Surrogate-model predictions

surrogate r2SCAN+rVV10 run on Ca3PN(110) [Pm-3m] on top of ScAuSn(110) [F-43m] finished: work of separation W_sep = 1.5 J/m^2
surrogate r2SCAN+rVV10 run on ScAl3(111) [Pm-3m] on top of Ba2CaWO6(101) [I4/m] (remark: this method failed a lab check: work of separation) finished: work of separation W_sep = 1.5 J/m^2
surrogate r2SCAN+rVV10 run on In(001) [I4/mmm] on top of Ni5Ge3(100) [C2] finished: work of separation W_sep = 2.4 J/m^2
surrogate r2SCAN+rVV10 run on ZrIr3(100) [Pm-3m] on top of Ag(100) [Fm-3m] finished: work of separation W_sep = 3.8 J/m^2
surrogate r2SCAN+rVV10 run on FePd(101) [P4/mmm] on top of NaLuS2(0001) [R-3m] (remark: this method failed a lab check: work of separation) finished: work of separation W_sep = 0.62 J/m^2
surrogate r2SCAN+rVV10 run on V(110)/baddeleyite-type HfO2(111) stack (remark: this method failed a lab check: a work of adhesion's change between two substrates) finished: work of separation W_sep = 2.44 J/m^2
surrogate r2SCAN+rVV10 run on B13C2(0001) [R-3m] on top of WSe2(0001) [P63/mmc] (remark: this method failed a lab check: work of separation) finished: work of separation W_sep = 0.65 J/m^2
surrogate r2SCAN+rVV10 run on CrB(010) [Cmcm] on top of Al(110) [Fm-3m] finished: work of separation W_sep = 4.07 J/m^2
surrogate r2SCAN+rVV10 run on Ag3Sn(001) [Pmmn] on top of Ni2Si(001) [Pnma] finished: work of separation W_sep = 2.59 J/m^2
surrogate r2SCAN+rVV10 run on SrPd5(0001) [P6/mmm] on top of CuBSe2(103) [I-42d] (remark: this method failed a lab check: work of separation) finished: work of separation W_sep = 1.88 J/m^2
surrogate r2SCAN+rVV10 run on Pd(110) [Fm-3m] on top of ZnV2O6(001) [C2/m] (remark: this method failed a lab check: work of separation) finished: work of separation W_sep = 1.14 J/m^2
surrogate r2SCAN+rVV10 run on CuPd(110)/OsO2(101) stack (remark: this method has passed no lab check, and failed one on pairs that react) finished: work of separation W_sep = 1.99 J/m^2